The following values are all machine-learning estimates of the named functional's results, rather than calculations or measurements. Some random noise has been added.

The surrogate DFT-r2SCAN number for the interfacial segregation energy (energy at the preferred interface site, taking the semiconductor interior as zero) of interstitial Hf in the interfacial region of Nb3Ge/Si(111) (remark: an idealized interface) is -3.1 eV.
Surrogate DFT-r2SCAN solute segregation energy (energy with the dopant at its preferred interface site less that with it in the semiconductor) for the Mo3Si/Ge(110) heterointerface hosting one Nb atom in an interstitial position (remark: an idealized interface): -3.4 eV.
Surrogate DFT-r2SCAN interfacial segregation energy (energy at the preferred interface site, taking the semiconductor interior as zero) for one Ge atom in place of a host Si atom at the interface between Mo3Ge (A15) and Si(110) (remark: an idealized interface): -0.20 eV.
Q: What is the surrogate DFT-r2SCAN interface segregation energy for Cl at an interstitial site at the Si(110) face beneath a layer of FeCo2Si (remark: an idealized interface)? A: -4.1 eV.
Question: For substitutional N where Sb (arsenic type) meets SiGe(001) (remark: an idealized interface), what is the best-site segregation energy (interface minus semiconductor interior) in surrogate DFT-r2SCAN? Answer: -2.1 eV.
Entry for an interstitial F atom at the interface of ZrCr2 on Si(001) (remark: an idealized interface): surrogate DFT-r2SCAN segregation energy = about -1.74 eV.
Going by surrogate DFT-r2SCAN, the segregation energy (minimum dopant energy over interface sites minus its energy within the semiconductor) for the ZrGe/Ge(001) interface with an interstitial Sc atom (remark: an idealized interface) should be -2.18 eV.
The segregation energy (final minus initial energy as the dopant leaves the semiconductor interior for the best interface site) for an interface between Y and Si(110) containing the Ga-on-Si substitution (remark: an idealized interface), according to surrogate DFT-r2SCAN, is -0.52 eV.
Estimated segregation energy (minimum dopant energy over interface sites minus its energy within the semiconductor) for a single Ag interstitial at an interface site in the TaPd3 (relaxed from COD 1523443)/Ge(001) stack (remark: an idealized interface) (surrogate DFT-r2SCAN): about -1.4 eV.
At the surrogate DFT-r2SCAN level, the segregation energy for interstitial Sc at the plane of contact between TaSi2 (CrSi2 type) and Ge(111) (remark: an idealized interface) is about -1.9 eV.
Question: For the Sc_i defect where YSi meets SiGe(001) (remark: an idealized interface), what is the minimum segregation energy (interface minus semiconductor interior, at the most favourable site) in surrogate DFT-r2SCAN? Answer: -1.81 eV.
According to surrogate DFT-r2SCAN, the interfacial dopant segregation energy for Ga on the Si sublattice at the interface that Si(110) forms with Pt (remark: an idealized interface) equals -0.7 eV.
Next is the Hf5Si3/Ge(111) heterointerface hosting C on the Ge sublattice (remark: an idealized interface), where surrogate DFT-r2SCAN puts the segregation energy (negative when the best interface site is more stable than a site inside the semiconductor) at -3.0 eV.
The surrogate DFT-r2SCAN number for the energy of segregation (dopant at the optimal interface site minus dopant in the semiconductor) of Sn on a host lattice site placed at the amorphous SiO2-on-SiGe3(001) interface (remark: an idealized interface; a learned potential made the glass) is -0.5 eV.
Our surrogate DFT-r2SCAN estimate of the interface segregation energy (lowest-energy interface site minus semiconductor bulk site) for a single Mg atom replacing Si at the interface that SiGe(001) forms with AuGa (relaxed from COD 9008926) (remark: an idealized interface) is about -2.03 eV.
Evaluating the dopant segregation energy for Zn on a host lattice site at the plane of contact between Nb3Ga2 and Si(110) (remark: an idealized interface) with surrogate DFT-r2SCAN gives about -1.9 eV.
Here the minimum segregation energy (interface minus semiconductor interior, at the most favourable site) for S on the Ge sublattice sitting between the La (fcc) film and the Ge(110) surface (remark: an idealized interface) is given by surrogate DFT-r2SCAN as -3.73 eV.
